Surrogate-model predictions

| compound | theory | remark | work per unit area to separate the interface into two free surfaces [J/m^2] |
|---|---|---|---|
| monoclinic MoTe2(001) on Ba2TiO4(010) | surrogate r²SCAN+rVV10 | this method failed a lab check: work of separation | 0.3 |
| YB4(110) on Ti6Ge5(010) | surrogate r²SCAN+rVV10 | - | 3.1 |